Approximate values from a learned model for real and hypothetical materials

We ran ML-DFT (r2SCAN) on the AcTiTl$_{2}$O$_{6}$(100) surface [P$\bar{1}$, triclinic] and found that its ionization energy is 5.4 eV. When the KRbLa$_{2}$H$_{16}$N$_{8}$(11$\bar{1}$) surface [C2/c, monoclinic] is calculated with ML-DFT (r2SCAN), the ionization energy is 4.1 eV. When the Mg$_{2}$SrTi$_{2}$O$_{7}$(010) surface [Fmm2, orthorhombic] is calculated with ML-DFT (r2SCAN), the ionization energy is 5.8 eV. We ran ML-DFT (r2SCAN) on the SrMgCoN$_{2}$(20$\bar{1}$) surface [C2/m, monoclinic] and found that its ionization energy is 2.1 eV. We ran ML-r²SCAN+rVV10 on the Tl$_{4}$GaBr$_{3}$F$_{4}$(112) surface [I4$_{1}$cd, tetragonal] and found that its ionization energy is 6.3 eV. We ran ML-DFT (r2SCAN) on the PrPaO$_{4}$(01$\bar{1}$2) surface [R$\bar{3}$m, rhombohedral] (remark: 4f levels left out) and found that its ionization energy is 6.3 eV. We ran ML-r²SCAN+rVV10 on the LiInO$_{2}$(100) surface [I4$_{1}$/amd, tetragonal] and found that its ionization energy is 5.5 eV. We ran ML-DFT (r2SCAN) on the Mg$_{2}$SbInS$_{5}$(023) surface [Cmc2$_{1}$, orthorhombic] and found that its ionization energy is 5.8 eV. We ran ML-r²SCAN+U+rVV10 on the RbNi$_{2}$SiAsO$_{7}$(3$\bar{1}$$\bar{2}$1) surface [R$\bar{3}$, rhombohedral] and found that its ionization energy is 5.3 eV. We ran ML-DFT-PBEsol on the CdTiN$_{2}$(10$\bar{1}$4) surface [R$\bar{3}$m, rhombohedral] and found that its ionization energy is 4.2 eV. We ran ML-r²SCAN+rVV10 on the Cs$_{2}$PdAs$_{4}$Se$_{6}$S$_{2}$(011) surface [P$\bar{1}$, triclinic] and found that its ionization energy is 4.8 eV. When the (11-20) surface of AlAs [P63mc] is calculated with ML-DFT (r2SCAN), the ionization energy is 5.7 eV. We ran ML-DFT (r2SCAN) on the Ba$_{9}$Sr$_{2}$Si$_{4}$O$_{19}$(110) surface [I4mm, tetragonal] and found that its ionization energy is 4.0 eV. We ran ML-DFT (r2SCAN) on the (11-1) surface of C5H10N7NaO2 [P-1] and found that its ionization energy is 6.8 eV. When the SrTa$_{4}$AgPdO$_{13}$(011) surface [P2$_{1}$2$_{1}$2$_{1}$, orthorhombic] is calculated with ML-r²SCAN+rVV10, the ionization energy is 6.1 eV. When the (11-1) surface of Ba2LuAgO4 [Cc] is calculated with ML-DFT (r2SCAN), the ionization energy is 3.6 eV.